Estimates, from a fitted model

BaV₂SiO₈ — ML-estimated fundamental gap: 2.78 eV

TiCdS₃ — ML-estimated fundamental gap: 1.04 eV